Estimates for ideal, clean interfaces

Task: estimate the ML-r2SCAN+rVV10 result for the K₂PtS₂ (011)/LiI (100) interface.
Answer: ideal work of separation 0.25 J/m2

Q: What does ML-r2SCAN+rVV10 give for the Nb₂GaC (0001)/Ir (100) interface?
A: The ideal work of separation is 6.97 J/m2.